Machine-learning estimates, not calculations

When S hopping via vacancies in InP (F-43m) (zinc-blende, on P's site, paired with a vacancy of P, charge -2) is calculated with surrogate r2SCAN, the migration barrier is 2.39 eV.
When the Zn interstitial in charge state 0 in monoclinic ZrO2 is calculated with ML-estimated r2SCAN, the energy barrier for diffusion (excluding formation) is 2.2 eV.
We ran estimated r2SCAN on Si atom at an interstitial site, q = -2 in θ-Al2O3 and found that its migration barrier is 0.91 eV.
When diffusing C interstitials in charge state +2 in Sc2O3 (Ia-3) (bixbyite) is calculated with estimated r2SCAN, the migration barrier is 1.71 eV.
We ran estimated r2SCAN on Bi on interstitial sites in the +3 charge state in HfO2 (polar orthorhombic) and found that its activation energy for migration is 2.1 eV.
We ran estimated HSE06 on Ca on C moving with a neighbouring V_C with charge 0 in SiC (4H) and found that its diffusion barrier is 5.2 eV.
We ran surrogate r2SCAN on interstitial Sb diffusion in TiO2 (I41/amd) (anatase, charge +3) and found that its kinetic barrier to long-range diffusion is 1.49 eV.
When interstitially diffusing S carrying total charge +2 in YOF (R-3m) (rhombohedral) is calculated with ML-predicted r2SCAN, the activation energy for migration is 1.51 eV.
We ran estimated r2SCAN on Sn atom at an interstitial site carrying total charge 0 in ZnS (F-43m) (zinc-blende) and found that its hopping barrier for long-range diffusion is 0.77 eV.
We ran ML-estimated HSE06 on interstitial Ti with charge +2 in zinc-blende CdTe and found that its migration barrier is 1.05 eV.
When Cu on Be moving with a neighbouring V_Be in the -3 charge state in wurtzite BeO is calculated with ML-estimated r2SCAN, the kinetic barrier to long-range diffusion is 1.81 eV.
We ran estimated r2SCAN on Sb atom at an interstitial site [-1] in bulk 2H-MoS2 and found that its long-range migration barrier is 0.97 eV.
When Ta on interstitial sites in the +3 charge state in β-Si3N4 is calculated with ML-predicted HSE06, the rate-limiting migration barrier is 1.02 eV.
We ran estimated r2SCAN on mobile interstitial Ni in the +1 charge state in orthorhombic YF3 and found that its diffusion barrier is 1.04 eV.